ML estimates for possibly hypothetical materials (not simulated directly):

With ML-r2SCAN meta-GGA, we obtain for MgZrIrPd in F-43m a ħω_p of 5.52 eV.

With ML-r2SCAN meta-GGA, we obtain for Ti2Ir2CoRhGa2 in P-4m2 a ħω_p of 3.06 eV.